{"compound": "NiF₂(100) (P4₂/mnm) contacted by TaSi₂(0001) (P6₄22)", "method": "ML-r2SCAN+rVV10 with HSE06 band edges", "remark": "this method failed a lab check", "p-type Schottky barrier [eV]": 3.46}
{"compound": "HfTaZn₂Ga₄", "space_group": "P4₂/mmc", "method": "ML-r²SCAN", "R_min at the reflectivity dip [%]": 45.7}